Surrogate-model predictions

According to ML-r²SCAN+rVV10, Pnma Cd2GeAs4(001) on P63mc CdSe(11-20) has a work of separation (WoS) of 0.44 J/m2.
At the ML-r²SCAN+rVV10 level, a face-centered cubic Ag (100)/rhombohedral Zr3O (0001) junction shows a work of separation (WoS) of 3.11 J/m2.
At the ML-r²SCAN+rVV10 level, a trigonal SiTe2 (0001)/orthorhombic V2C (010) junction shows a work of separation (WoS) of 2.62 J/m2.
According to ML-r²SCAN+rVV10, a hexagonal WC (10-10)/cubic ScPd3 (110) junction has a work of separation (WoS) of 3.63 J/m2.
According to ML-r²SCAN+rVV10, an α-Al (110)/tetragonal Cu2ZnGeSe4 (101) junction (remark: this method failed a lab check: work of separation) has a work of separation (WoS) of 1.31 J/m2.
According to ML-r²SCAN+rVV10, a cubic ZnS (110)/orthorhombic BaAu2P4 (001) junction has a work of separation (WoS) of 0.76 J/m2.
At the ML-r²SCAN+rVV10 level, a tetragonal CoPt (101)/rhombohedral Sr2NI (10-14) junction (remark: this method failed a lab check: work of separation) shows a work of separation (WoS) of 1.09 J/m2.
According to ML-r²SCAN+rVV10, a cubic La (111)/orthorhombic PdSi (011) junction has a work of separation (WoS) of 2.9 J/m2.
According to ML-r²SCAN+rVV10, an α-Ta (110)/tetragonal Ta2B (001) junction has a work of separation (WoS) of 5.34 J/m2.
At the ML-r²SCAN+rVV10 level, a hexagonal K3As (0001)/orthorhombic SnWO4 (010) junction shows a work of separation (WoS) of 1.24 J/m2.
At the ML-r²SCAN+rVV10 level, an orthorhombic Ti6Ge5 (011)/tetragonal ZrAl3 (101) junction shows a work of separation (WoS) of 2.96 J/m2.
According to ML-r²SCAN+rVV10, Os (0001) on a lithiophosphate-type Li3PO4 (010) substrate (remark: this method failed a lab check: a work of adhesion's change between two substrates) has an interfacial cleavage energy of 0.81 J/m2.
At the ML-r²SCAN+rVV10 level, a cubic TiRu (110)/body-centered cubic Na (110) junction shows a work of separation (WoS) of 1.45 J/m2.
According to ML-r²SCAN+rVV10, an orthorhombic perovskite YScO3 (110)/rhombohedral Ga2O3 (01-12) junction has a work of separation (WoS) of 2.01 J/m2.
At the ML-r²SCAN+rVV10 level, F-43m GaN(110) on P-3m1 ZrS2(0001) shows a work of separation (WoS) of 0.43 J/m2.
At the ML-r²SCAN+rVV10 level, a bct In (001)/orthorhombic Ba2ZnAs2 (010) junction (remark: this method failed a lab check: work of separation) shows a work of separation (WoS) of 0.84 J/m2.
At the ML-r²SCAN+rVV10 level, an orthorhombic BaZnOS (011)/trigonal Ac2O3 (0001) junction shows a work of separation (WoS) of 0.85 J/m2.
According to ML-r²SCAN+rVV10, an orthorhombic BaPdS2 (010)/PbFCl-type LaSF (001) junction has a work of separation (WoS) of 0.42 J/m2.
According to ML-r²SCAN+rVV10, an orthorhombic Sr2Sn (101)/hexagonal ZnO (10-10) junction has a work of separation (WoS) of 1.92 J/m2.
According to ML-r²SCAN+rVV10, a cubic CoAl (110)/quartz-type AlAsO4 (10-12) junction (remark: this method failed a lab check: work of separation) has a work of separation (WoS) of 2.27 J/m2.
At the ML-r²SCAN+rVV10 level, P3121 IrGe4(10-11) on Fm-3m Pd(100) shows a work of separation (WoS) of 3.44 J/m2.
According to ML-r²SCAN+rVV10, a cubic ScNiSb (110)/tetragonal Pr2O2Te (103) junction has a work of separation (WoS) of 1.23 J/m2.
According to ML-r²SCAN+rVV10, Cmcm ScGe2(010) on R-3m RbHoS2(11-20) (remark: this method failed a lab check: work of separation) has a work of separation (WoS) of 0.95 J/m2.
According to ML-r²SCAN+rVV10, Pm-3m VIr3(110) on I4/mmm In(001) has a work of separation (WoS) of 3.51 J/m2.